Surrogate-model predictions

With ML-predicted r2SCAN+rVV10, we obtain for V3Si(100) on a ScAlCO(01-12) substrate (remark: this method failed a lab check: work of separation) a work of separation of 2.05 J/m².
With ML-predicted r2SCAN+rVV10, we obtain for the interface between Ni(111) and zircon-structured YVO4(110) (remark: this method failed a lab check: a work of adhesion's change between two substrates) a work of separation of 1.16 J/m².
Calculations on Cmcm NiB(010) on Fm-3m LaH2(111) with ML-predicted r2SCAN+rVV10 yield a work of separation of 2.05 J/m².
With ML-predicted r2SCAN+rVV10, we obtain for Mo2N(101) on a Si(111) substrate (remark: this method failed a lab check: work of separation) a work of separation of 4.08 J/m².
With ML-predicted r2SCAN+rVV10, we obtain for Hf5Te4(110) on a NaInS2(10-14) substrate (remark: this method failed a lab check: work of separation) a work of separation of 0.95 J/m².
With ML-predicted r2SCAN+rVV10, we obtain for VTc(110) on a Bi2OS2(001) substrate (remark: this method failed a lab check: work of separation) a work of separation of 2.56 J/m².
With ML-predicted r2SCAN+rVV10, we obtain for HgPo(100) on a VB2(10-12) substrate a work of separation of 2.2 J/m².
With ML-predicted r2SCAN+rVV10, we obtain for the interface between Pd(001) and bixbyite-structured Sc2O3(110) (remark: this method failed a lab check: a work of adhesion's change between two substrates) a work of separation of 1.34 J/m².